Estimates from a network trained on simulations for possibly hypothetical materials (not simulated directly):

When MgPdCu$_2$ (Pmmn) is calculated with ML-r2SCAN, the shear modulus μ is 42 GPa.

We ran ML-r2SCAN with HSE06 band edges on $\mathrm{Zr_{Ce}}$ in CeZr$_{11}$O$_{24}$ (P1) (under the most favorable growth conditions for the defect) (remark: further charges may be stable) and found that its defect formation enthalpy with the Fermi energy at midgap is -0.2 eV.